CaBiF₅ in No. 15; ML-hybrid DFT (HSE06); estimated E_g 6.0 eV
C₁₀H₁₀F₆N₂PPd in No. 2; ML-hybrid DFT (HSE06); estimated E_g 3.5 eV
Ca₃Mn₂(CN₂)₅ in No. 12; ML-hybrid DFT (HSE06); estimated E_g 3.9 eV
HfZr₄O in No. 15; ML-hybrid DFT (HSE06); estimated E_g 0.0 eV
InAu₂N₃ in No. 9; ML-GW (G0W0@r2SCAN); estimated E_g 1.2 eV
TlCaGaO₅ in No. 143; ML-hybrid DFT (HSE06); estimated E_g 2.4 eV
BaSm₂Mo₄O₁₆ in No. 15; ML-hybrid DFT (HSE06) (remark: 4f levels left out); estimated E_g 4.9 eV
TaNbI₄ in No. 119; ML-hybrid DFT (HSE06); estimated E_g 0.9 eV